P6/mmm LaZn5(10-10)/Fd-3m C(111) junction, lattice match 3
functional: ML-r2SCAN+rVV10
remark: this method failed a lab check
work of separation: 4.43 J/m²

Fddd Sc2S3(001)/P4/nmm ZrSiS(001) junction
functional: ML-r2SCAN+rVV10
remark: this method failed a lab check
work of separation: 0.51 J/m²